| crystal | symmetry | system | theory | workfunction [eV] |
|---|---|---|---|---|
| TiRhCu | P4/nmm | (001)-oriented surface | ML-r2SCAN | 4.5 |